Estimated by a model fitted to DFT

estimated HSE06 gives a complex of Y on the Hf site and an extra, interstitial O atom in monoclinic HfO2 a binding energy of the complex formed via Y_Hf(-1) + O_i(-2) → Y_Hf–O_i(-3) of -0.07 eV.

ML-estimated HSE06 predicts that F on S's site next to interstitial N in molybdenite (MoS2) (P63/mmc) has a binding energy for all-neutral constituents of 1.32 eV.

ML-HSE06 gives the first-neighbour pair formed by Si on the Y sublattice and a single Li interstitial in cubic Y2O3 (Ia-3) a binding energy of the complex formed via Si_Y(-1) + Li_i(-1) → Si_Y–Li_i(-2) of 1.58 eV.

ML-estimated HSE06 predicts that a complex of an Y_Hf substitution and an extra, interstitial Co atom in HfZrO4 (Pc) (an ordered alloy) has a complex binding energy, Y_Hf(-1) + Co_i(+2) → Y_Hf–Co_i(+1) of 0.46 eV.

ML-estimated HSE06 gives the F_i-O_i pair in SiGe, ordered as zinc blende (the real alloy is random) a charge-conserving binding energy for F_i(-1) + O_i(0) → F_i–O_i(-1) of 0.48 eV.

ML-predicted HSE06 gives the Ta_Al-Na_i complex in α-Al2O3 a binding energy (positive if they attract) (Ta_Al(-1) + Na_i(-1) → Ta_Al–Na_i(-2)) of 2.16 eV.

ML-estimated HSE06 predicts that the V_O defect next to P on the O sublattice in β-Ga2O3 has a binding energy evaluated at the conduction band's bottom of 0.41 eV.

estimated HSE06 gives substitutional Al on the Si site and a single Zn atom replacing Si side by side in alpha-quartz SiO2 (P3221) a Fermi-level-dependent binding energy at the conduction band's bottom of -2.07 eV.

ML-predicted HSE06 predicts that Mg in place of one Zn atom next to substitutional Ti on the Zn sublattice in zinc-blende ZnSe has a binding energy for Mg_Zn(0) + Ti_Zn(0) → Mg_Zn–Ti_Zn(0) of 0.08 eV.

ML-estimated HSE06 gives a lithium interstitial paired with an extra, interstitial silicon atom in diamond cubic Si an energy lowering upon pairing, Li_i(+1) + Si_i(+2) → Li_i–Si_i(+3) of -0.4 eV.

ML-predicted HSE06 predicts that Ca on W's site next to a vacancy of W in 2H-WSe2 (P63/mmc) has a pair binding energy at total charge -2 of 1.77 eV.

surrogate HSE06 gives the nearest-neighbour pair of the Zn-on-Ga substitution and a single La atom replacing Ga in InGaZnO4 (P2/m) (an ordered alloy) a binding energy evaluated at mid-gap of 0.09 eV.

ML-predicted HSE06 predicts that a vanadium interstitial defect neighboring a substitutional aluminum atom in cubic diamond (C) has a complex binding energy (Al_C⁻¹ + vanadium_i⁺² -> (Al_C-vanadium_i)⁺¹, energy cost of separating the pair) of 3.07 eV.

ML-predicted HSE06 predicts that the B_In-S_P complex in zinc-blende InP has a binding energy with pair and constituents neutral of -0.06 eV.

surrogate HSE06 gives a single C vacancy as a nearest neighbour of Ga occupying one C site in 3C-SiC an energy released by the reaction Ga_C(-1) + v_C(0) → Ga_C–v_C(-1) of 1.46 eV.

ML-HSE06 gives Zr at a site normally held by Mg paired with Br at a site normally held by O at nearest-neighbour distance in MgO (Fm-3m) a binding energy (positive if they attract) (Fermi level at the valence band's top) of -1.09 eV.

estimated HSE06 gives one Cl atom in an interstitial position as a nearest neighbour of the C-on-O substitution in bixbyite In2O3 (Ia-3) a binding energy of the complex formed via C_O(+4) + Cl_i(+1) → C_O–Cl_i(+5) of -0.91 eV.

estimated HSE06 gives C on Ga's site next to Si on As's site in zinc-blende GaAs a neutral complex dissociation energy of 2.22 eV.

ML-predicted HSE06 predicts that a single Li interstitial directly beside an interstitial F atom in α-GaN has a charge-conserving binding energy for F_i(-1) + Li_i(+1) → F_i–Li_i(0) of 0.91 eV.

surrogate HSE06 gives Ta occupying one Ti site and a single Lu atom replacing Ti side by side in tetragonal SrTiO3 (I4/mcm) a binding energy (positive if they attract) (Lu_Ti(-1) + Ta_Ti(+1) → Lu_Ti–Ta_Ti(0)) of -0.11 eV.

estimated HSE06 predicts that a complex of As substituting for S and a La_W substitution in 2H-WS2 (P63/mmc) has a binding energy (Fermi level at the valence band's top) of 0.85 eV.

ML-predicted HSE06 predicts that the nearest-neighbour configuration of Ga occupying one Zn site and one Mg atom in place of a host Zn atom in zincite (ZnO) has a binding energy (positive if they attract) (Fermi level at mid-gap) of -0.02 eV.

ML-HSE06 predicts that a Zn atom occupying a Ge site beside a S atom occupying a Ge site in germanium has a Fermi-level-dependent binding energy at mid-gap of 1.64 eV.

ML-predicted HSE06 predicts that the Be-on-Si substitution directly beside C at a site normally held by N in β-Si3N4 (P63/m) has a E_B (neutral) of 2.25 eV.